These calculated values have been blurred a little, so none is exact

1. polar orthorhombic HfO2, N on the O sublattice immediately neighbouring Al substituting for Hf: approximate HSE06 binding energy when E_F lies at mid-gap 0.03 eV